Machine-learning estimates, not calculations

Task: estimate the surrogate r2SCAN+rVV10 result for a tetragonal V₃B₂(100)/orthorhombic PtGe₂(010) stack.
Answer: W_sep 4.53 J m-2

Task: estimate the surrogate r2SCAN+rVV10 result for Fm-3m Ni(100) on R-3m PdCoO2(0001).
Answer: W_sep 5.15 J m-2

Task: estimate the surrogate r2SCAN+rVV10 result for a cubic HfRu(110)/tetragonal AgAlSe₂(101) stack (remark: this method failed a lab check: work of separation).
Answer: W_sep 1.97 J m-2

Task: estimate the surrogate r2SCAN+rVV10 result for a cubic Li(110)/cubic Pd(111) stack.
Answer: W_sep 3.15 J m-2